Estimated by a model fitted to DFT

According to ML-HSE06 hybrid DFT, a complex of a Ga-on-Sb antisite and Ga-site Y in gallium antimonide (remark: shallow levels aren't counted) has a (0/-1) thermodynamic transition level above the valence band edge of 0.2 eV.
At the surrogate HSE06 hybrid DFT level, a complex of Ge-site Y and C in an interstitial position in α-quartz germanium dioxide (remark: shallow levels aren't counted) shows a (0/-1) thermodynamic transition level above the valence band edge of 4.08 eV.
According to ML-estimated HSE06 hybrid DFT, a complex of Ce-site Ca and Cl in an interstitial position in ceria (CeO₂) (remark: shallow levels aren't counted) has a (-2/-3) thermodynamic transition level above the valence band edge of 3.1 eV.
According to surrogate HSE06 hybrid DFT, Bi on C's site next to interstitial C in C (space group Fd-3m) (remark: shallow levels aren't counted) has a (0/-1) thermodynamic transition level above the valence band edge of 3.54 eV.